Rough figures, taken from calculations and perturbed at random

compound & system & theory & (-3/-2) defect level above the top of the valence band [eV] \\
\hline
monoclinic HfO$_2$ & complex of N at the O position and Ti at the Hf position & approximate HSE & 5.73 \\